Calculated results with some random noise added

wurtzite BeO, complex of the Be vacancy and an O vacancy
functional: approximate HSE06
binding energy (positive if they attract) (Fermi level at the valence band's top): 0.25 eV

α-quartz SiO2, nearest-neighbor pair of interstitial Li and Sn substituting for Si
functional: approximate HSE06
binding energy for Sn_Si(-1) + Li_i(+1) → Sn_Si–Li_i(0): 1.34 eV

ZrSiO4 (I41/amd), Fe migration by the interstitial mechanism, zircon-type, charge +3, unpaired electrons: 5
functional: approximate r2SCAN
diffusion barrier (along [0 0 1]): 0.1 eV

monoclinic ZrO2, complex of N at an O site and a H_i interstitial
functional: approximate HSE06
energy lowering upon pairing, N_O(+1) + H_i(+1) → N_O–H_i(+2): 0.9 eV